Predictions of a model fitted to DFT for real and hypothetical materials.

* Ti3Mn9Cu10 (space group Cmcm), (131) surface: ML-DFT-LDA work function φ 4.7 eV